Within ML-r2SCAN meta-GGA, ZrCu5 on InP(110) is found to have an interfacial energy σ of 0.37 J m⁻². Pd3P on InP(001) was studied in ML-r2SCAN meta-GGA, where its interfacial energy σ equals 0.51 J m⁻². TiZn2 on AlGaN2(000-1) was studied in ML-r2SCAN meta-GGA, where its interfacial energy σ equals -0.11 J m⁻². a NiB/AlSb(110) Schottky junction was studied in ML-r2SCAN meta-GGA, where its interfacial energy σ equals 0.60 J m⁻². Within ML-r2SCAN meta-GGA, Pd2Ge on F-terminated diamond(110) is found to have an interfacial energy σ of -3.59 J m⁻². Within ML-r2SCAN meta-GGA, a Ta3B4/SiGe(110) Schottky junction is found to have an interfacial energy σ of 1.52 J m⁻². a NiGe/InAlP2(110) Schottky junction was studied in ML-r2SCAN meta-GGA, where its interfacial energy σ equals 1.05 J m⁻². a LaPd5/InAlAs2(001) Schottky junction was studied in ML-r2SCAN meta-GGA, where its interfacial energy σ equals -0.13 J m⁻².